Formula & Space group & Functional & Minimum unscreened plasma energy over polarizations [eV] \\
\hline
La4Al5GaRu4Pt12 & Pm, no. 6 & ML-r2SCAN & 1.82 \\
Ni8ZnSi2 & C2/m & ML-r2SCAN & 3.81 \\